Machine-learning estimates for possibly hypothetical materials (not calculations).

At the ML-r²SCAN+rVV10 with HSE06 band edges level, P4/nmm Ta2Se(001) on P4/mbm RbAlF4(001) (remark: this method failed a lab check) shows a Φ_Bn of 5.21 eV.
At the ML-r2SCAN meta-GGA level, a stack with a mixed oxide of germanium (50%) and gallium (50%) between amorphous SiO2 and amorphous HfO2 (remark: a learned potential made the glass; this method failed a lab check; the HfO2 is largely crystalline) shows a V_t shift of 0.061 V.
According to ML-r2SCAN meta-GGA, a (10-14)-oriented surface of rhombohedral ordered Ga0.5Al1.5O3 (R-3, #148) (from the bulk band edges) has a VBM depth below vacuum of 7.42 eV.
At the ML-HSE06 + SOC level, the junction between Ga0.1875In0.8125As and AlSb, strained to InAs (001) (remark: this method failed a lab check) shows a conduction band discontinuity ΔE_c (positive if higher in AlSb) of 1.35 eV.
At the ML-r²SCAN+rVV10 level, the (100) surface of RbK3Au2Bi2 (Pm) shows a surface energy σ of 0.30 J m-2.
According to ML-r²SCAN+rVV10 with HSE06 band edges, the Sr(111)–BiOCl(001) interface has a Φ_Bn of -0.15 eV.
At the ML-r2SCAN meta-GGA level, orthorhombic Pu4V8FeCo3 (Immm, #71) shows a Drude plasma energy ħΩ_p of 2.04 eV.
According to ML-r2SCAN meta-GGA, monoclinic K7Na7BeV14O43 (Pc, #7) has a bulk elastic modulus of 35.4 GPa.
According to ML-r2SCAN meta-GGA, orthorhombic SrV3O7 (Pnma, #62) has an estimated E_g of 1.72 eV.
At the ML-HSE06 hybrid DFT level, a (100)-oriented surface of monoclinic Nb6V3O11 (C2, #5) (from the bulk band edges) shows a VBM depth below vacuum of 3.81 eV.
At the ML-r2SCAN meta-GGA level, the (111) surface of Ag5Ge5Cl12F18 (I-42m) shows a surface energy σ of 0.11 J m-2.
According to ML-r2SCAN meta-GGA, monoclinic LaCuH4 (P21/m, #11) has a ΔE_f of -0.43 eV atom⁻¹.
At the ML-r²SCAN with HSE06's shift level, amorphous Ni43La31Hf26 oxide (remark: a learned potential made the glass; this method failed a lab check) shows an estimated band gap energy by the Tauc method of 4.49 eV.
According to ML-r2SCAN meta-GGA, gold dissolved at low concentration in Mo has a solution energy relative to the elemental solute of 1.25 eV.
According to ML-r2SCAN meta-GGA, tetragonal YZn12 (I4/mmm, #139) has a room-temperature resistivity of 9.8 μΩ·cm.
At the ML-HSE06 hybrid DFT level, interstitial Zn in orthorhombic Zn2MgTe3 (Cmc21, #36) (remark: further charges may be stable) shows a (+/0) defect level above the top of the valence band of 1.43 eV.
At the ML-r2SCAN meta-GGA level, Y3Ti2Au3 (P-62m) shows a room-temperature resistivity of 120 μΩ·cm.
At the ML-r2SCAN meta-GGA level, orthorhombic LaCoAl2 (Cmcm, #63) shows a room-temperature resistivity of 47 μΩ·cm.
According to ML-r2SCAN meta-GGA, monoclinic Pd8Ge2Sb (C2/m, #12) has a Drude plasma energy ħΩ_p of 4.69 eV.
According to ML-r2SCAN meta-GGA, a (001)-oriented surface of monoclinic Y2MoN3 (C2/m, #12) has an electron work function of 2.76 eV.
According to ML-r2SCAN meta-GGA, monoclinic ZnAl4S7 (C2/m, #12) has a ΔE_f of -1.11 eV atom⁻¹.
According to ML-DFT (PBEsol), a (105)-oriented surface of tetragonal La3Pa4Co8 (I4/mmm, #139) has a surface energy σ of 1.18 J m-2.
According to ML-r²SCAN+rVV10, monolayer SnS on As(01-12) has an unrelaxed work of adhesion of 0.41 J m-2.
At the ML-r²SCAN+rVV10 level, the BP(111)B/B13C2(0001) interface (remark: this method failed a lab check) shows a work per unit area to separate the interface into two free surfaces of 4.11 J m-2.